monoclinic C₁₂H₈CoNbN₈O₄ (C2/c, monoclinic); ML-r2SCAN+rVV10; me* 9.7 m₀
orthorhombic KLi₂Br₃ (Imm2, orthorhombic); ML-r2SCAN+rVV10; me* 0.40 m₀
orthorhombic GaGd₃O₆ (Cmc2₁, orthorhombic); ML-DFT-r2SCAN; me* 0.57 m₀
cubic AlBiSr₂O₆ (Fm-3m, cubic); ML-DFT-r2SCAN; me* 0.266 m₀